Estimated by a model fitted to DFT

4H-silicon carbide, F-N pair (Fᵢ–N_Si) / ML-HSE06 / Eb for n-type limit, EF = Ec (isolated defects minus complex) 0.55 eV
monoclinic HfO2 (P21/c), In on Hf's site next to Mo on Hf's site / surrogate HSE06 / Eb for In_Hf′ + Mo_Hf•• ⇌ (In_Hf–Mo_Hf)• (isolated defects minus complex) 0.58 eV